| Compound | Space group | Case | Theory | Remark | Result |
|---|---|---|---|---|---|
| Al0.25Ga0.75As/GaAs0.5Sb0.5 on GaP(001) | - | - | ML-HSE06 with spin–orbit coupling | this method failed a lab check | hole barrier from the first layer into the second -0.85 eV |
| AlAs(110)/Au(111), fit 4 | - | - | ML-r2SCAN+rVV10 | this method failed a lab check | work of separation 1.40 J/m² |
| Sr$_3$Ga$_4$Al$_4$ | Immm | - | ML-r2SCAN meta-GGA | - | predicted band gap 0.00 eV |
| film of SrMg$_2$Sb$_2$(0001) on Si$_2$N$_2$O(010) | - | - | ML-r2SCAN+rVV10 with HSE06 band edges | - | valence offset (film less substrate) 2.57 eV |
| Ag$_4$SeO$_5$ | C2/c | neutral vacancy on the O sublattice (V$_\text{O}$), O-rich limit | ML-r2SCAN meta-GGA | - | formation energy 1.03 eV |
| Al$_6$TeO$_{12}$ | P6$_3$/mcm | - | ML-r2SCAN meta-GGA | - | static dielectric constant 10.1 |
| rutile-structured TiO$_2$(101) covered by Cu$_3$Au(111) | - | - | ML-r2SCAN+rVV10 with HSE06 band edges | - | electron barrier 0.44 eV |
| PtZn | I41/amd | - | ML-r2SCAN, from the Fermi surface | - | mean plasma frequency 6.82 eV |
| Ba in Al at 800 K | - | - | ML-r2SCAN meta-GGA | - | free energy of segregation to grain boundaries -2.21 eV |
| Ag$_2$FeInO$_4$ | P$\bar{3}$m1 | temp. 300 K | ML-r2SCAN meta-GGA | - | isotopically pure lattice thermal conductivity 16.1 W/(m K) |
| Na$_2$IrN | P3$_2$12 | - | ML-r2SCAN meta-GGA | - | predicted band gap 0.00 eV |
| Y$_2$Pt$_3$Ga$_5$ | Cmc2$_1$ | (110)-oriented surface | ML-r2SCAN meta-GGA | - | work function 3.93 eV |
| Rb$_4$Sc$_3$Hg$_9$Cl$_{25}$ | C222$_1$ | - | ML-HSE06 with spin-orbit coupling | - | predicted band gap 2.95 eV |
| largely disordered Y3Ru on amorphous HfO2 | - | - | ML-r2SCAN meta-GGA | a learned potential made the glass; this method failed a lab check | effective work function 3.34 eV |
| crystalline Ir$_3$Ag electrode on a-Al$_2$O$_3$, with 7 interfacial O atoms per nm² | - | - | ML-r2SCAN meta-GGA | a learned potential made the glass; this method failed a lab check | effective work function 6.33 eV |
| Cr8O21 | P1 | Cl on O's site, in the growth that favours it most | ML-r2SCAN with HSE06 band edges | further charges may be stable | formation energy with Fermi level in mid gap 1.22 eV |